Estimates only: a machine-learned model predicted what each named method would give, and no value below is a calculation or measurement. Some random noise has been added.

At the ML-estimated DFT-r2SCAN level, the interfacial segregation energy for a single Co interstitial in the interfacial region of V5Si3/SiGe(100) (remark: an idealized interface) is -3.2 eV.
The ML-estimated DFT-r2SCAN result for the segregation energy (final minus initial energy as the dopant leaves the semiconductor interior for the best interface site) of the Cl_i defect in the interfacial region of NbO (relaxed from COD 1010410)/Si(111) (remark: an idealized interface) is about -3.4 eV.
For the dopant segregation energy (positive if the dopant prefers the semiconductor interior to every interface site) of the C_i defect at an interface site in the SrSi/Ge(100) stack (remark: an idealized interface), ML-estimated DFT-r2SCAN yields -2.04 eV.
For the dopant segregation energy of an interface between Pb and Si(100) containing the Zr_i defect (remark: an idealized interface), ML-estimated DFT-r2SCAN yields -1.8 eV.
With ML-estimated DFT-r2SCAN, the segregation energy (minimum dopant energy over interface sites minus its energy within the semiconductor) for Se substituting for Ge at the junction of CaGe and Ge(100) (remark: an idealized interface) is about -2.6 eV.
Applied to the FeGe/Ge(110) heterointerface hosting Sb at a site normally held by Ge (remark: an idealized interface), ML-estimated DFT-r2SCAN gives the best-site segregation energy as -1.27 eV.
The ML-estimated DFT-r2SCAN number for the interfacial segregation energy of LaZn5 on Ge(100) with Ga at a site normally held by Ge at the interface (remark: an idealized interface) is about -0.7 eV.
[ML-estimated DFT-r2SCAN] The dopant segregation energy (best interface site relative to the semiconductor interior, negative if the interface is preferred) for Be occupying one Si site at the plane of contact between Pt2Si and Si(110) (remark: an idealized interface) is -1.6 eV.
Based on ML-estimated DFT-r2SCAN, the interfacial segregation energy (energy at the preferred interface site, taking the semiconductor interior as zero) for an interstitial H atom at the boundary between Si(100) and a film of a-Ga2O3 (remark: an idealized interface; a learned potential made the glass) is estimated at about -1.22 eV.
Going by ML-estimated DFT-r2SCAN, the segregation energy (final minus initial energy as the dopant leaves the semiconductor interior for the best interface site) for one N atom in place of a host Ge atom at the junction of Nb3Ge and Ge(110) (remark: an idealized interface) should be -3.9 eV.
For a system consisting of an extra W atom between lattice sites in the interfacial region of a-Al0.8Y0.2O1.5/Ge(100) (remark: an idealized interface; a learned potential made the glass), the ML-estimated DFT-r2SCAN best-site segregation energy (interface minus semiconductor interior) is about -2.2 eV.
